## Zr2N2Te (P-3m1, No. 164)
ML-r²SCAN+rVV10 results
formation energy: -1.7 eV/atom

## CuPS3 (P42/mnm, No. 136)
ML-r2SCAN results
hole mass: 1.8 mₑ